Approximate values from a learned model for real and hypothetical materials (not simulated directly):

- InAlNF3 (P1): ML-r2SCAN with spin–orbit coupling valence spin splitting coefficient α 0.073 eV Å
- CsSeO2F (P21/m): ML-r2SCAN with spin–orbit coupling valence spin splitting coefficient α 0.000 eV Å